compound	space group	method	result
ZnHgTeSe	I-42d	ML-r²SCANh	estimated band gap 0.9 eV
La₃BiO₃	C2/m, monoclinic	ML-r²SCANh	estimated band gap 1.2 eV
CuPd(110)/MgGa₂O₄(001) interface	-	ML-r²SCAN+rVV10 with HSE06 band edges	electron barrier 1.9 eV
C₄H₅LiO₆	P2₁, monoclinic	ML-r²SCAN+rVV10	hole mass 8 m_e
C12H20Sr2PdN6O22	P-1	ML-HSE06	estimated band gap 3.7 eV
Ba₈Sr₂Mg₂Ga₂NpTa₂Bi₃O₃₀	Immm, orthorhombic	ML-r²SCAN+U	static dielectric constant 31
Sn5P12S5	P21	ML-r²SCAN+rVV10	shear modulus 17 GPa
Zr2Rh2Zn	P4/mbm	ML-r2SCAN	formation energy -0.7 eV/atom